Machine-learning estimates, not calculations

formula; system; functional; binding energy evaluated at mid-gap [eV]
4H-SiC; first-neighbour pair formed by an extra H atom between lattice sites and Ga occupying one C site; ML-estimated HSE06; 1.52